These calculated values have been blurred a little, so none is exact

Formula, Symmetry, System, Functional, Result
HfSiO4, I4_1/amd, "silver diffusing interstitially, zircon-type, charge state +1", approximate r²SCAN, migration barrier E_m in the [0 0 1] direction 0.04 eV
cubic BAs, F-43m, C on As's site next to Si on As's site, approximate HSE, "binding energy (neutral defects, positive means attraction) -0.38 eV"
β-Si3N4, P63/m, Al on Si's site next to Ti on Si's site, approximate HSE, "binding energy (Fermi energy at the valence band edge, positive means attraction) -0.32 eV"
Sc2O3, Ia-3, "copper diffusing interstitially, bixbyite, charge state +2, unpaired electrons: 1", approximate HSE, ΔE_m for 3D migration 0.88 eV
bixbyite In2O3, -, Si_In-Sn_In pair, approximate HSE, "binding energy (Fermi energy at the conduction band edge, positive means attraction) -0.74 eV"
zinc-blende BN, -, S_N-Si_B pair, approximate HSE, trap level E_t − E_v (+2/+1) 4.46 eV
monoclinic ZrO2, -, C_O-Mg_Zr pair, approximate HSE, "binding energy (Fermi energy at the conduction band edge, positive means attraction) -1.12 eV"
AlN, -, O_N-Si_Al pair, approximate HSE, "binding energy (O_N′ + Si_Al^{•} -> (O_N-Si_Al)^{×}, positive means attraction) 1.73 eV"